A fitted model's guesses.

| Formula | Symmetry | System | Theory | Remark | Result |
|---|---|---|---|---|---|
| Mg4Te3S | Pmm2 | F on S's site | an ML model of the study of a defect (r²SCAN+rVV10, against HSE06's band edges) | further charges may be stable | mid-gap defect formation energy in the most favourable chemical-potential limit 1.11 eV |
| KTcTeSe3 | C2/c | Se vacancy, in the growth that favours it most | ML-r²SCAN with HSE06 band edges | further charges may be stable | formation energy for E_F in the middle of the band gap 1.20 eV |
| cubic aluminium nitride | F-43m, No. 216 | Si-for-Al substitution, optimal growth conditions for forming the defect | ML-r²SCAN with HSE06 band edges | further charges may be stable | formation energy for E_F in the middle of the band gap -0.98 eV |
| γ-orthorhombic elemental boron | - | vacancy, optimal growth conditions for forming the defect | ML-r²SCAN with HSE06 band edges | further charges may be stable | formation energy for E_F in the middle of the band gap 1.80 eV |
| AgBS2 | I-42d, No. 122 | Be-for-B substitution | an ML model of the study of a defect (r²SCAN, against HSE06's band edges) | further charges may be stable | mid-gap defect formation energy in the most favourable chemical-potential limit -0.39 eV |
| SrSn2GeTeS4 | P21, No. 4 | S interstitial, optimal growth conditions for forming the defect | ML-r²SCAN with HSE06 band edges | further charges may be stable | formation energy for E_F in the middle of the band gap 1.23 eV |
| BaO | Fm-3m | N on O's site, in the growth that favours it most | ML-r²SCAN with HSE06 band edges | further charges may be stable | formation energy for E_F in the middle of the band gap 1.20 eV |
| Ca6SnO8 | Fm-3m, No. 225 | H interstitial, optimal growth conditions for forming the defect | ML-r²SCAN with HSE06 band edges | further charges may be stable | formation energy for E_F in the middle of the band gap 0.37 eV |